Output of a DFT surrogate for known or invented materials (not calculations)

At the ML-r2SCAN+rVV10 with HSE06 band edges level, Nd replacing Th in ThNBr (P4/nmm) (at the defect's most favorable μ limit) (remark: further charges may be stable) shows a formation energy with Fermi level at valence band top (charge +1) of 1.04 eV.